Machine-learning estimates, not calculations

| compound | method | remark | work of separation [J/m²] |
|---|---|---|---|
| P63/mmc Ti2InN(0001) on I4/mmm Gd2BiO2(001) | surrogate r2SCAN+rVV10 | - | 3.31 |
| I-4 Zr3Te(110) on F-43m InP(100) | surrogate r2SCAN+rVV10 | this method failed a lab check: work of separation | 3.74 |
| corundum-structured Al2O3 (0001) with a Cd (0001) overlayer | surrogate r2SCAN+rVV10 | this method failed a lab check: a work of adhesion's change between two substrates | 0.63 |
| β-Mg2Si (110)/cubic GaP (110) | surrogate r2SCAN+rVV10 | - | 1.17 |